Machine-learning estimates, not calculations

ML-predicted DFT (r2SCAN) predicts that diffusion of Al-site Cu via Al vacancies in corundum Al2O3 (q=-4) has a migration barrier of 2.31 eV.
surrogate hybrid DFT (HSE06) gives the complex formed by a Sr dopant on a Hf site and a Li dopant on a Hf site in monoclinic HfO2 [No. 14] (remark: shallow levels aren't counted) a transition level ε(-3/-1) measured from the VBM of 1.66 eV.
estimated hybrid DFT (HSE06) gives the complex formed by C at an interstitial site and a substitutional Pd dopant in diamond cubic Si [No. 227] (remark: shallow levels aren't counted) a transition level ε(0/+1) measured from the VBM of 0.18 eV.
ML-predicted hybrid DFT (HSE06) predicts that the complex formed by a Se dopant on an O site and a Be dopant on a Zr site in m-ZrO2 has an E_bind (energy cost of separating the pair) for Be_{Zr}^{0} + Se_{O}^{+2} ⇌ (Be_{Zr}–Se_{O})^{+2} of 3.79 eV.